Th10VPO24 (space group R-3m) was studied in ML-r2SCAN, quasi-harmonic to first order, where its mean linear thermal expansion at 300 K by r2SCAN equals 9 10⁻⁶/K.

CaMgSn9Sb2P12 (space group P4mm) was studied in ML-r2SCAN+rVV10, quasi-harmonic to first order, where its mean linear thermal expansion at 300 K by r2SCAN equals 13 10⁻⁶/K.

Ta2ZnPb2O10 (space group C2) was studied in ML-r2SCAN, where its mean linear thermal expansion at 300 K equals 6 ppm/K.

Within ML-r2SCAN, Y8Al7VO24 (space group P-1) is found to have a mean linear thermal expansion at 300 K of 8 ppm/K.

La7ScP8 (space group Fm-3m) was studied in ML-r2SCAN, quasi-harmonic to first order, where its mean linear thermal expansion at 300 K by r2SCAN equals 10 10⁻⁶/K.

Within ML-r2SCAN, quasi-harmonic to first order, Sr4Zr3O10 (space group I4/mmm) is found to have a mean linear thermal expansion at 300 K by r2SCAN of 8 10⁻⁶/K.

Within ML-r2SCAN, quasi-harmonic to first order, Ba2ZrTeO6 (space group R3m) is found to have a mean linear thermal expansion at 300 K by r2SCAN of 9 10⁻⁶/K.

YMg5Ta4GaO18 (space group P1) was studied in ML-r2SCAN, quasi-harmonic to first order, where its mean linear thermal expansion at 300 K by r2SCAN equals 7 10⁻⁶/K.